# Machine-learning estimates (not simulated directly)

Ca1 In5 Sc4 in P4/mmm, #123
functional: ML-DFT-r2SCAN
plasma frequency: 3.4 eV

B2 Ca2 La1 Rh7 in R-3m, #166
functional: ML-DFT-r2SCAN
plasma frequency: 3.4 eV

Ir5 La2 Zn5 in Pmmm, #47
functional: ML-DFT-r2SCAN
plasma frequency: 4.0 eV

Ag1 Ni2 Pt6 in Pmmm, #47
functional: ML-DFT-r2SCAN
plasma frequency: 5.2 eV

Ce1 Cu14 La7 Zn7 in P1, #1
functional: ML-DFT-r2SCAN
plasma frequency: 2.4 eV

La5MgIr6 in Immm
functional: ML-DFT-r2SCAN
plasma frequency: 3.7 eV

SrInSi in P63/mmc
functional: ML-DFT-r2SCAN
plasma frequency: 3.0 eV

TiIn2Ga3 in P4/mmm
functional: ML-DFT-r2SCAN
plasma frequency: 5.3 eV

La6 Pd2 Sn5 Zn2 Zr4 in P1, #1
functional: ML-DFT-r2SCAN
plasma frequency: 1.4 eV

Al1 Ba1 Sn2 in P21/m, #11
functional: ML-DFT-r2SCAN
plasma frequency: 3.9 eV

Sr3IrO in Pm-3m
functional: ML-r²SCAN+rVV10
plasma frequency: 3.5 eV

Ca3 Ir1 in Pnma, #62
functional: ML-DFT-r2SCAN
plasma frequency: 2.4 eV

Cu1 In5 Ni6 Pt1 Zn1 in I4mm, #107
functional: ML-DFT-r2SCAN
plasma frequency: 5.6 eV

TaNb14In in P4/mmm
functional: ML-DFT-r2SCAN
plasma frequency: 5.4 eV

Au5 Hg1 Si1 in P4/mmm, #123
functional: ML-r²SCAN, from the Fermi surface
mean plasma frequency: 7.1 eV

Ba4 Nb3 O12 V1 in Im-3m, #229
functional: ML-r²SCAN+U
plasma frequency: 2.1 eV